Rough figures, taken from calculations and perturbed at random

Task: estimate the approximate r2SCAN result for zirconium hopping between interstitial positions in orthorhombic YF3 (4+ charge state) (remark: The lowest form's or the saddle's largest moves, in the smaller cell and then in HSE06, add up to over 0.8 Å, so HSE06's value is less sure).
Answer: migration barrier along [0 1 0] 1.57 eV

Task: estimate the approximate HSE06 result for a defect pair of a hydrogen interstitial defect and a missing antimony atom in GaSb (remark: v_Sb–H_i can rearrange into a lower defect; v_Sb can rearrange into a lower defect).
Answer: pair binding energy for V_Sb^{•} + H_i^{•} ⇌ (V_Sb-H_i)^{••} (energy cost of separating the pair) 1.25 eV

Q: What does approximate HSE06 give for a defect pair of silicon-site titanium and silicon-site carbon in β-Si3N4 (P63/m)?
A: The pair binding energy for C_Si^{×} + Ti_Si′ ⇌ (C_Si-Ti_Si)′ (energy cost of separating the pair) is 0.4 eV.

Task: estimate the approximate HSE06 result for a defect pair of oxygen-site carbon and silicon-site aluminum in quartz (SiO2) (P3221) (remark: Al_Si–C_O(-1) is lower with its parts further apart; Al_Si–C_O(-3) has rearranged away from the named sites; Al_Si–C_O(-3) may not be converged).
Answer: (-1/-3) defect level above the top of the valence band 5.57 eV

Task: estimate the approximate HSE06 result for a defect pair of zirconium-site yttrium and zirconium-site hafnium in monoclinic ZrO2 (remark: the host may rearrange around Y_Zr(+1)).
Answer: pair binding energy for Hf_Zr^{×} + Y_Zr^{•} ⇌ (Hf_Zr-Y_Zr)^{•} (energy cost of separating the pair) 0.03 eV

Q: What does approximate HSE06 give for a defect pair of aluminum-site scandium and aluminum-site boron in AlN?
A: The pair binding energy for B_Al^{×} + Sc_Al^{×} + e⁻ ⇌ (B_Al-Sc_Al)′ (energy cost of separating the pair) is 0.53 eV.

Q: What does approximate HSE06 give for a defect pair of hafnium-site tin and hafnium-site tin in monoclinic HfO2 (P21/c)?
A: The pair binding energy for Sn_Hf′′ + Sn_Hf^{×} ⇌ (Sn_Hf-Sn_Hf)′′ (energy cost of separating the pair) is 0.27 eV.

Q: What does approximate HSE06 give for a defect pair of silicon-site gallium and silicon-site beryllium in 4H-SiC?
A: The (-1/-2) defect level above the top of the valence band is 1 eV.

Task: estimate the approximate HSE06 result for a defect pair of hafnium-site tungsten and zirconium-site aluminum in ordered Hf0.5Zr0.5O2 (Pc) (modeled as an ordered alloy).
Answer: pair binding energy for neutral defects (energy cost of separating the pair) 2.77 eV

Task: estimate the approximate HSE06 result for a defect pair of an antimony substitutional and a phosphorus substitutional in Ge.
Answer: pair binding energy for P_Ge^{•} + Sb_Ge^{•} ⇌ (P_Ge-Sb_Ge)^{••} (energy cost of separating the pair) -0.53 eV

Task: estimate the approximate HSE06 result for Hf vacancy in HfSiO4 (I41/amd) (remark: the host may rearrange around v_Hf(+1)).
Answer: (+1/0) defect level above the top of the valence band 0.64 eV

Task: estimate the approximate HSE06 result for P on Si's site next to interstitial F in zinc-blende SiGe (F-43m) (an ordered alloy) (remark: P_Si(+1) can rearrange into a lower defect; F_i can rearrange into a lower defect).
Answer: pair binding energy for P_Si^{•} + F_i′ ⇌ (P_Si-F_i)^{×} (energy cost of separating the pair) 0.11 eV